- PdRb<sub>3</sub>F<sub>6</sub> in Amm2, no. 38: ML-r²SCAN hole eff. mass 18.4 m₀